Machine-learning estimates, not calculations

ML-predicted r2SCAN+rVV10 run on tungsten (110) (Im-3m) grown on cubic rhodium silicide (110) finished: work of interfacial separation = 4.1 J m-2
ML-predicted r2SCAN+rVV10 run on tetragonal diiron boride (101) grown on tetragonal copper gallium diselenide (101) (remark: this method failed a lab check: work of separation) finished: work of interfacial separation = 1.5 J m-2
ML-predicted r2SCAN+rVV10 run on gallium selenide (0001) (P6_3/mmc) grown on hexagonal tungsten disulfide (0001) finished: work of interfacial separation = 0.3 J m-2
ML-predicted r2SCAN+rVV10 run on bismuth (0001) deposited on calcium molybdate (112) (scheelite structure) (remark: this method failed a lab check: a work of adhesion's change between two substrates) finished: work of separation (WoS) = 0.3 J m-2
ML-predicted r2SCAN+rVV10 run on orthorhombic Y4C5 (100) grown on cubic TiRu (100) finished: work of interfacial separation = 2.6 J m-2
ML-predicted r2SCAN+rVV10 run on tetragonal Mo5Ge3 (101) grown on cubic scandium trialuminide (111) finished: work of interfacial separation = 3.1 J m-2
ML-predicted r2SCAN+rVV10 run on tungsten (110) deposited on lithium gallate (010) (β-NaFeO2 structure) (remark: this method failed a lab check: a work of adhesion's change between two substrates) finished: work of separation (WoS) = 2.2 J m-2
ML-predicted r2SCAN+rVV10 run on tetragonal krypton difluoride (112) grown on tetragonal lead tetrafluoride (001) finished: work of interfacial separation = 0.2 J m-2
ML-predicted r2SCAN+rVV10 run on cubic YZn (111) grown on cubic ruthenium aluminide (111) finished: work of interfacial separation = 4.2 J m-2
ML-predicted r2SCAN+rVV10 run on tetragonal yttrium disilicide (103) grown on orthorhombic scandium digermanide (001) finished: work of interfacial separation = 1.6 J m-2
ML-predicted r2SCAN+rVV10 run on cubic YPt3 (111) grown on hexagonal Zr2InN (0001) finished: work of interfacial separation = 4.3 J m-2
ML-predicted r2SCAN+rVV10 run on cubic lanthanum monotelluride (100) grown on monoclinic gallium(III) selenide (010) (remark: this method failed a lab check: work of separation) finished: work of interfacial separation = 1.4 J m-2
ML-predicted r2SCAN+rVV10 run on cubic BaNbO3 (100) grown on cubic TiW (100) [bcc (100)] finished: work of interfacial separation = 2.9 J m-2
ML-predicted r2SCAN+rVV10 run on cubic niobium-tin (111) grown on trigonal SrMg2As2 (0001) (remark: this method failed a lab check: work of separation) finished: work of interfacial separation = 2.2 J m-2
ML-predicted r2SCAN+rVV10 run on tetragonal Ag2BaGeS4 (110) grown on rhombohedral aluminum fluoride (0001) finished: work of interfacial separation = 0.8 J m-2
ML-predicted r2SCAN+rVV10 run on trigonal platinum diselenide (0001) grown on 6H silicon carbide (0001)A (remark: this method failed a lab check: work of separation) finished: work of interfacial separation = 0.9 J m-2
ML-predicted r2SCAN+rVV10 run on barium (110) deposited on Al-terminated Ta2AlC (0001) (211 MAX structure) (remark: this method has passed no lab check, and failed one on pairs that react) finished: work of separation (WoS) = 1.7 J m-2
ML-predicted r2SCAN+rVV10 run on tetragonal Ta2Ni (211) grown on monoclinic Ag2ZnSiS4 (010) (remark: this method failed a lab check: work of separation) finished: work of interfacial separation = 2.2 J m-2
ML-predicted r2SCAN+rVV10 run on orthorhombic bismuth metasilicate (110) grown on tetragonal CdZnTe2 (100) [zincblende (110)] finished: work of interfacial separation = 0.4 J m-2
ML-predicted r2SCAN+rVV10 run on cubic cesium lead fluoride (100) grown on cubic cesium tellurium bromide (100) finished: work of interfacial separation = 0.2 J m-2
ML-predicted r2SCAN+rVV10 run on cubic lithium oxide (111) grown on orthorhombic silver copper sulfide (100) finished: work of interfacial separation = 0.3 J m-2
ML-predicted r2SCAN+rVV10 run on Fm-3m VN(100) on Pnnm CaCl2(100) (remark: this method failed a lab check: work of separation) finished: work of interfacial separation = 0.3 J m-2
ML-predicted r2SCAN+rVV10 run on cubic yttrium hexaboride (110) grown on rhombohedral strontium cyanamide (01-12) (remark: this method failed a lab check: work of separation) finished: work of interfacial separation = 1.8 J m-2
ML-predicted r2SCAN+rVV10 run on Fm-3m La(100) on P4/mmm PdHg(110) finished: work of interfacial separation = 2.4 J m-2
ML-predicted r2SCAN+rVV10 run on cubic YbHg (111) grown on monoclinic magnesium metavanadate (001) (remark: this method failed a lab check: work of separation) finished: work of interfacial separation = 2 J m-2
ML-predicted r2SCAN+rVV10 run on cubic FeCo (110) grown on tetragonal titanium trialuminide (001) finished: work of interfacial separation = 4.3 J m-2
ML-predicted r2SCAN+rVV10 run on cobalt (0001) deposited on zirconia (110) (polar orthorhombic hafnia structure) (remark: this method failed a lab check: a work of adhesion's change between two substrates) finished: work of separation (WoS) = 1.7 J m-2
ML-predicted r2SCAN+rVV10 run on hexagonal Mo2GaC (0001) grown on trigonal IrGe4 (10-10) finished: work of interfacial separation = 3.9 J m-2
ML-predicted r2SCAN+rVV10 run on tetragonal titanium trialuminide (112) grown on cubic HoTl (110) finished: work of interfacial separation = 2.2 J m-2
ML-predicted r2SCAN+rVV10 run on P63/mmc AlTi4N3(0001) on F-43m TiPtSn(110) (remark: this method failed a lab check: work of separation) finished: work of interfacial separation = 4.1 J m-2
ML-predicted r2SCAN+rVV10 run on tetragonal Ta4N5 (001) grown on tetragonal Ag2BaGeS4 (001) (remark: this method failed a lab check: work of separation) finished: work of interfacial separation = 1.2 J m-2
ML-predicted r2SCAN+rVV10 run on R-3m PdCoO2(01-12) on F-43m GaN(111)A (remark: this method failed a lab check: work of separation) finished: work of interfacial separation = 2.2 J m-2